Estimated by a model fitted to DFT

Crystal, Space group, System, Method, Remark, Result
wurtzite GaN, P63mc, Al on Ga's site next to Ti on Ga's site, ML-HSE06, -, "pair binding energy (Al_Ga^0 + Ti_Ga^0 ⇌ (Al_Ga–Ti_Ga)^0, energy released on pairing) 0.01 eV"
diamond cubic silicon, Fd-3m, complex of a vacancy and Na in an interstitial position (V_Si–Na_i), estimated HSE06, -, "pair binding energy (V_Si^0 + Na_i^+ ⇌ (V_Si–Na_i)^+, energy released on pairing) 0.53 eV"
diamond-cubic germanium, Fd-3m, complex of a substitutional Bi atom and a substitutional Ca atom (Bi_Ge–Ca_Ge), surrogate HSE06, shallow levels aren't counted, (+/−) charge transition level above the VBM 0.13 eV
TiO2, P42/mnm, "Fe migration by the vacancy mechanism, rutile, on Ti's site, paired with a vacancy of Ti, charge 0", surrogate r2SCAN, -, migration barrier 2.08 eV